crystalline RuW on amorphous HfO2 / ML-DFT-r2SCAN (remark: a learned potential made the glass) / unrelaxed interfacial separation energy per unit area 2.66 J/m2
Ba3Hf on a-ZrO2 / ML-DFT-r2SCAN (remark: a learned potential made the glass) / unrelaxed interfacial separation energy per unit area 3.09 J/m2
WRu on a-HfO2 / ML-DFT-r2SCAN (remark: a learned potential made the glass) / unrelaxed interfacial separation energy per unit area 2.42 J/m2
largely disordered La on a-HfSiO4 / ML-DFT-r2SCAN (remark: a learned potential made the glass) / unrelaxed interfacial separation energy per unit area 3.18 J/m2
crystalline Ni3Ir on a-HfO2, interfacial oxygen 4.5 nm⁻² / ML-DFT-r2SCAN (remark: a learned potential made the glass) / unrelaxed interfacial separation energy per unit area 2.09 J/m2
Ag3Y on a-Al2O3 / ML-DFT-r2SCAN (remark: a learned potential made the glass) / unrelaxed interfacial separation energy per unit area 1.86 J/m2
crystalline W3Pt on a-ZrO2 / ML-DFT-r2SCAN (remark: a learned potential made the glass) / unrelaxed interfacial separation energy per unit area 3.22 J/m2
Nb3Lu on amorphous SiO2 / ML-DFT-r2SCAN (remark: a learned potential made the glass) / unrelaxed interfacial separation energy per unit area 2.76 J/m2
BeIr on a-HfSiO4 / ML-DFT-r2SCAN (remark: a learned potential made the glass) / unrelaxed interfacial separation energy per unit area 1.88 J/m2
CuZn on a-Al2O3 / ML-DFT-r2SCAN (remark: a learned potential made the glass) / unrelaxed interfacial separation energy per unit area 0.84 J/m2
crystalline RuV on a-ZrO2 / ML-DFT-r2SCAN (remark: a learned potential made the glass) / unrelaxed interfacial separation energy per unit area 3.32 J/m2
crystalline MoTaN2 on amorphous ZrO2 with 4.5 O/nm² between them / ML-DFT-r2SCAN (remark: a learned potential made the glass) / unrelaxed interfacial separation energy per unit area 4.55 J/m2
V3Ba on a-ZrO2 / ML-DFT-r2SCAN (remark: a learned potential made the glass) / unrelaxed interfacial separation energy per unit area 2.59 J/m2
crystalline HfTiC2 on a-HfO2, interfacial oxygen 2 nm⁻² / ML-DFT-r2SCAN (remark: a learned potential made the glass) / unrelaxed interfacial separation energy per unit area 3.90 J/m2
IrSi on a-HfSiO4 / ML-DFT-r2SCAN (remark: a learned potential made the glass) / unrelaxed interfacial separation energy per unit area 1.03 J/m2
In3Sr on a-ZrO2 / ML-DFT-r2SCAN (remark: a learned potential made the glass) / unrelaxed interfacial separation energy per unit area 1.59 J/m2
crystalline NbTaC2 on a-Al2O3, interfacial oxygen 4.5 nm⁻² / ML-DFT-r2SCAN (remark: a learned potential made the glass) / unrelaxed interfacial separation energy per unit area 2.25 J/m2
AuCa on a-SiO2 / ML-DFT-r2SCAN (remark: a learned potential made the glass) / unrelaxed interfacial separation energy per unit area 1.88 J/m2
W3Cd on a-Al2O3, interfacial oxygen 4.5 nm⁻² / ML-DFT-r2SCAN (remark: a learned potential made the glass) / unrelaxed interfacial separation energy per unit area 2.11 J/m2
crystalline HfRe on a-HfO2 / ML-DFT-r2SCAN (remark: a learned potential made the glass) / unrelaxed interfacial separation energy per unit area 4.18 J/m2
crystalline NbN on a-HfSiO4 / ML-DFT-r2SCAN (remark: a learned potential made the glass) / unrelaxed interfacial separation energy per unit area 1.34 J/m2
crystalline WAlN2 on amorphous ZrO2 with 7 O/nm² between them / ML-DFT-r2SCAN (remark: a learned potential made the glass) / unrelaxed interfacial separation energy per unit area 4.83 J/m2
Os3Ga on a-HfSiO4 / ML-DFT-r2SCAN (remark: a learned potential made the glass) / unrelaxed interfacial separation energy per unit area 0.73 J/m2
Al3Pt on a-HfSiO4 / ML-DFT-r2SCAN (remark: a learned potential made the glass) / unrelaxed interfacial separation energy per unit area 1.32 J/m2
Ni3Sb on a-ZrO2 / ML-DFT-r2SCAN (remark: a learned potential made the glass) / unrelaxed interfacial separation energy per unit area 0.59 J/m2
crystalline Nb3Ru on a-HfSiO4 / ML-DFT-r2SCAN (remark: a learned potential made the glass) / unrelaxed interfacial separation energy per unit area 2.16 J/m2
crystalline Hf3Ta on a-HfO2 / ML-DFT-r2SCAN (remark: a learned potential made the glass) / unrelaxed interfacial separation energy per unit area 4.02 J/m2
CrIr on a-HfO2 / ML-DFT-r2SCAN (remark: a learned potential made the glass) / unrelaxed interfacial separation energy per unit area 2.76 J/m2
Hf3Sc on amorphous Al2O3 / ML-DFT-r2SCAN (remark: a learned potential made the glass) / unrelaxed interfacial separation energy per unit area 4.06 J/m2
crystalline MoZrC2 on a-HfO2, interfacial oxygen 2 nm⁻² / ML-DFT-r2SCAN (remark: a learned potential made the glass) / unrelaxed interfacial separation energy per unit area 3.39 J/m2
largely disordered Mo3La on a-HfO2, interfacial oxygen 4.5 nm⁻² / ML-DFT-r2SCAN (remark: a learned potential made the glass) / unrelaxed interfacial separation energy per unit area 3.34 J/m2
crystalline Hf3Ta on amorphous Al2O3 with 2 O/nm² between them / ML-DFT-r2SCAN (remark: a learned potential made the glass) / unrelaxed interfacial separation energy per unit area 3.42 J/m2